Estimated by a model fitted to DFT

{"compound": "cubic ScPt(110) covered by orthorhombic PdGe(111)", "method": "estimated r2SCAN+rVV10", "work of separation [J/m²]": 2.5}
{"compound": "F-43m Li2AgSb(110) on Pm-3m RbAu(110)", "method": "estimated r2SCAN+rVV10", "work of separation [J/m²]": 0.7}
{"compound": "hexagonal Pt2Si3(10-10) covered by cubic ScSe(100)", "method": "estimated r2SCAN+rVV10", "work of separation [J/m²]": 1.7}
{"compound": "Ce(111) in contact with PtSi(011)", "method": "estimated r2SCAN+rVV10", "remark": "this method has passed no lab check, and failed one on pairs that react", "work of separation [J/m²]": 3.3}
{"compound": "Y(0001) on ZrN(001) (rock salt structure)", "method": "estimated r2SCAN+rVV10", "remark": "this method has passed no lab check, and failed one on pairs that react", "work of separation [J/m²]": 2.4}
{"compound": "tetragonal BaHI(001) covered by cubic HfN(100)", "method": "estimated r2SCAN+rVV10", "remark": "this method failed a lab check: work of separation", "work of separation [J/m²]": 0.5}
{"compound": "tetragonal Ta2B(001) covered by hexagonal LiPd(0001)", "method": "estimated r2SCAN+rVV10", "work of separation [J/m²]": 4.3}
{"compound": "trigonal BaMg2Bi2(10-11) covered by TaN(11-20) [P-62m]", "method": "estimated r2SCAN+rVV10", "remark": "this method failed a lab check: work of separation", "work of separation [J/m²]": 1.1}